Formula & Symmetry & Method & Luminous transmittance of a 10 nm thick film [%] \\
\hline
La$_2$RhSi & Amm2 & ML-r²SCAN & 24 \\
CaMnPtAl$_2$ & P4/nmm & ML-r²SCAN & 30 \\
Ta$_3$Al$_4$Cr & P4/mmm & ML-r²SCAN & 23 \\
Sr$_2$CaHf$_2$FeAu$_2$ & P4mm & ML-r²SCAN & 36 \\
Pr2Au5Zn5 & Cmmm & ML-r²SCAN+rVV10 & 37 \\
LaGaAl$_2$ & Cmcm & ML-r²SCAN & 17 \\
Mg$_4$Zn$_6$In$_2$Si$_{12}$Os$_{15}$ & C2/m & ML-r²SCAN & 29 \\
Ag$_5$AuIr$_4$ & C2/m & ML-r²SCAN & 20 \\